Surrogate-model predictions for known or invented materials (not calculations):

We ran ML-r²SCAN on AcMg5Ni [Cmcm] and found that its imaginary part of the interband dielectric function at 0.5 eV is 92.
When Ag6DyHf3La3Sb7Zr [P-3m1, no. 164] is calculated with ML-r²SCAN, the imaginary part of the interband dielectric function at 0.5 eV is 35.3.